1. MgCdMoAuO5 (space group Cc): ML-r2SCAN+U average linear thermal expansivity at room temperature 5.7 ×10⁻⁶ K⁻¹
2. Li3Fe2(Sb2O7)2 (space group P1, triclinic): ML-HSE06 hybrid DFT heat of formation -1.63 eV per atom